compound  space group  case  method  ionization potential [eV]
K2Ti6O13 (potassium titanium oxide)  C2/m  (010) face, from the bulk band edges  ML-r²SCAN  6.43
C12I10Eu2Al16  P-1  (001) surface, from the bulk band edges  ML-r2SCAN+rVV10  4.33